According to ML-r2SCAN+rVV10, La2Ge2Se (R-3m) has an avg. Im ε_inter for λ from 800 to 2500 nm of 28.4.
At the ML-r2SCAN level, tetragonal LaNi2SnGe (P4/nmm, No. 129) shows an avg. Im ε_inter for λ from 800 to 2500 nm of 26.1.